Surrogate-model predictions:

We ran ML-r2SCAN on YHfZn5Rh2 in P4_2/mnm, No. 136 and found that its shear modulus is 40.5 GPa.

When Ga(010)/Al2O3(0001) (corundum structure) is calculated with ML-r²SCAN+rVV10 with HSE06 band edges, the electron barrier is 4.88 eV.

When the (10-11) ScNb2B6 surface in P-6m2, No. 187 is calculated with ML-r2SCAN, the work function is 4.08 eV.

When Hf3NiC in Cmcm, No. 63 is calculated with ML-PBEsol + SOC, the phonon-limited resistivity at 300 K is 66 μΩ cm.